Approximate values: calculated results with some random noise added.

The approximate r2SCAN number for the upper bound on the migration barrier (in all three dimensions) of chlorine diffusing interstitially in anatase TiO2 (q = +1) is about 1.99 eV.
If you need the upper bound on the migration barrier (within the (0 0 1) plane) for tin diffusing interstitially in rutile TiO2 (q = +4), approximate r2SCAN gives about 1.82 eV.
[approximate r2SCAN] The upper bound on the migration barrier (in all three dimensions) for calcium diffusing interstitially in ordered ferroelectric Hf0.5Zr0.5O2 (q = +2) (remark: r2SCAN's barrier changed by +0.34 eV from the smaller supercell to the larger, so it may not be converged in the cell's size) is about 2.24 eV.
Result for helium diffusing interstitially in α-quartz SiO2 (q = 0), approximate r2SCAN level, upper bound on the migration barrier (in all three dimensions): about 0.4 eV.
In the approximate r2SCAN description of carbon diffusing interstitially in bixbyite Y2O3 (q = -2), the upper bound on the migration barrier (in all three dimensions) is about 1.68 eV.
The approximate r2SCAN result for the upper bound on the migration barrier (in all three dimensions) of Mg migration by the interstitial mechanism in SiC (P63mc, 4H, charge +2) is about 3.26 eV.
Turning to vacancy-assisted diffusion of substitutional chromium on titanium sites in hcp Ti, the approximate r2SCAN upper bound on the migration barrier (in all three dimensions) amounts to about 0.3 eV.
The approximate r2SCAN prediction for the upper bound on the migration barrier (in all three dimensions) of Al migration by the interstitial mechanism in Ga2O3 (C2/m, β-phase, charge +3) is 1.1 eV.
The approximate r2SCAN functional places the upper bound on the migration barrier (in all three dimensions) for vacancy-assisted diffusion of substitutional tin on aluminum sites in AlN (q = -2) at 2.89 eV.
The short answer is that the approximate r2SCAN upper bound on the migration barrier (in all three dimensions) for vacancy-assisted diffusion of substitutional antimony on silicon sites in 4H-SiC (q = -2, unpaired electrons: 1) is 3.31 eV.
The upper bound on the migration barrier (within the (0 1 0) plane) obtained with approximate r2SCAN for iron diffusing interstitially in ordered ferroelectric Hf0.5Zr0.5O2 (q = 0, unpaired electrons: 2) is about 1.22 eV.
Method: approximate r2SCAN; property: upper bound on the migration barrier (in all three dimensions); structure: palladium diffusing interstitially in monoclinic ZrO2 (q = +2); value: 4.4 eV.
